{"compound": "TiN(001) on CaO(110) (rock salt structure)", "method": "ML-r2SCAN+rVV10 with HSE06 band edges", "n-type Schottky barrier [eV]": 1.40}
{"compound": "LaDyO3", "space_group": "P4/mbm", "method": "ML-r²SCAN", "elastic shear modulus [GPa]": 61}